Estimates for ideal, clean interfaces

Fd-3m Ti2C(100) on Fd-3m ZnGa2O4(100) by ML-estimated r2SCAN+rVV10 (remark: this method failed a lab check: work of separation) → work of separation W_sep 3.5 J m-2
MnAs(101̄0)/RbDyO₂(101̄4) interface by ML-estimated r2SCAN+rVV10 (remark: this method failed a lab check: work of separation) → work of separation W_sep 0.5 J m-2
SmRh(110)/Cr₂AlC(0001) interface by ML-estimated r2SCAN+rVV10 → work of separation W_sep 3.8 J m-2
TaIrTe₄(001)/PaN(100) interface by ML-estimated r2SCAN+rVV10 → work of separation W_sep 1.3 J m-2
Co₂Al₉(011)/MgB₂(101̄0) interface by ML-estimated r2SCAN+rVV10 → work of separation W_sep 3.6 J m-2
Cu₁₅Si₄(100)/TaC(100) interface by ML-estimated r2SCAN+rVV10 → work of separation W_sep 2.3 J m-2
P42/mnm TiO2(110) on Fm-3m Mg2Si(110) by ML-estimated r2SCAN+rVV10 → work of separation W_sep 1.7 J m-2
NbRu(111)/PbS(100) interface by ML-estimated r2SCAN+rVV10 (remark: this method failed a lab check: work of separation) → work of separation W_sep 2.4 J m-2